# Output of a DFT surrogate for known or invented materials (not first-principles results)

Formula; Space group; System; Theory; Site-exchange energy for two neighboring atoms [eV]
Ge₈Ir₁₆Pd₇Rh; Cmcm, no. 63; Pd_Ir–Ir_Pd double antisite, charge: 0; ML-r2SCAN; -0.23
USc₃; P6₃/mmc, no. 194; Sc_U–U_Sc double antisite, charge: 0; ML-r2SCAN; 0.36
La₂Sn₂O₇ pyrochlore; -; La_Sn–Sn_La double antisite, charge: 0; ML-r2SCAN; 3.28
Pr₂Ge₂O₇; Fd3̄m, no. 227; O_Pr–Pr_O double antisite, charge: 0; ML-r2SCAN; 9.57